Calculated results with some random noise added

approximate HSE06 predicts that a B–P defect pair (BSi–PSi) in beta-SiC has a binding energy (positive if they attract) (B_Si(-1) + P_Si(+1) → B_Si–P_Si(0)) of 0.5 eV. approximate HSE06 predicts that an Al–Zn defect pair (AlIn–ZnIn) in cubic In2O3 has a binding energy (positive if they attract) (Fermi level at mid-gap) of -0.3 eV. approximate HSE06 gives an Al–C defect pair (AlGa–CO) in beta-Ga2O3 in C2/m a binding energy (positive if they attract) (Al_Ga(0) + C_O(0) → Al_Ga–C_O(0)) of -0.47 eV. approximate HSE06 gives a Sn–vacancy defect pair (SnHf–VHf) in monoclinic HfO2 in P21/c (remark: the host may rearrange around Sn_Hf–v_Hf(-2); Sn_Hf–v_Hf can rearrange into a lower defect; the host may rearrange around v_Hf(-2)) a binding energy (positive if they attract) (Sn_Hf(0) + v_Hf(-2) → Sn_Hf–v_Hf(-2)) of 0.32 eV. approximate HSE06 predicts that a C–C defect pair (CN–CN) in aluminum nitride AlN has a binding energy (positive if they attract) (C_N(-1) + C_N(-1) → C_N–C_N(-2)) of -0.4 eV. approximate HSE06 predicts that Ga on Si's site next to interstitial Li in diamond cubic Si in Fd-3m has a binding energy (positive if they attract) (Fermi level at the conduction band's bottom) of 0.57 eV. approximate HSE06 predicts that an As–B defect pair (AsGa–BGa) in gallium arsenide GaAs has a binding energy (positive if they attract) (As_Ga(+2) + B_Ga(0) → As_Ga–B_Ga(+2)) of -0.1 eV. approximate HSE06 predicts that interstitial H next to interstitial H in Si2N2O in Cmc21 (remark: the host may rearrange around H_i–H_i(-2)) has a binding energy (positive if they attract) (H_i(-1) + H_i(-1) → H_i–H_i(-2)) of -0.48 eV. approximate HSE06 predicts that a Ga–vacancy defect pair (GaZn–VIn) in indium gallium zinc oxide InGaZnO4 in P2/m (atomically ordered alloy) (remark: Ga_Zn–v_In(0) can rearrange into a lower defect; Ga_Zn–v_In can rearrange into a lower defect; the host may rearrange around v_In(0)) has a binding energy (positive if they attract) (between neutral defects) of 1.37 eV. approximate HSE06 predicts that a Be–Te defect pair (BeGa–TeAs) in CuAu-type InGaAs2 (atomically ordered alloy) has a binding energy (positive if they attract) (Be_Ga(-1) + Te_As(+1) → Be_Ga–Te_As(0)) of 0.36 eV. approximate HSE06 gives a Mg–Si defect pair (MgB–SiB) in c-BN a binding energy (positive if they attract) (Mg_B(-1) + Si_B(+1) → Mg_B–Si_B(0)) of 0.67 eV. approximate HSE06 predicts that a W–Y defect pair (WHf–YZr) in hafnium zirconium oxide HfZrO4 in Pc (atomically ordered alloy) has a binding energy (positive if they attract) (W_Hf(+1) + Y_Zr(-1) → W_Hf–Y_Zr(0)) of 0.46 eV. approximate HSE06 gives a N–N defect pair (NO–NO) in rhombohedral perovskite LaAlO3 a binding energy (positive if they attract) (between neutral defects) of 1.21 eV. approximate HSE06 gives a vacancy–H defect pair (V_{O}–H_{i}) in zircon-type HfSiO4 a binding energy (positive if they attract) (Fermi level at the valence band's top) of -0.06 eV. approximate HSE06 gives Li on Mg's site next to Li on Mg's site in MgO in Fm-3m a binding energy (positive if they attract) (Fermi level at the conduction band's bottom) of -0.5 eV. approximate HSE06 predicts that a N–vacancy defect pair (NO–VO) in rutile GeO2 in P42/mnm has a binding energy (positive if they attract) (N_O(-1) + v_O(0) → N_O–v_O(-1)) of 0.11 eV.